compound & space group & method & remark & result \\
\hline
Fr4CsF5 & I4/m & ML-DFT (r2SCAN) & - & average electron effective mass 0.38 m₀ \\
non-crystalline Zr0.34Co0.2B0.14P0.32 & - & ML-DFT (r2SCAN) & a learned potential made the glass & density 6.05 g/cm^3 \\